Compound & Theory & Remark & φBn [eV] \\
\hline
V2C/Ga2AsSb (001) & ML-r2SCAN with HSE06 band edges & this method failed a lab check & 0.11 \\
AuSb2/6H-SiC (0001) & ML-r2SCAN with HSE06 band edges & this method failed a lab check & 1.07 \\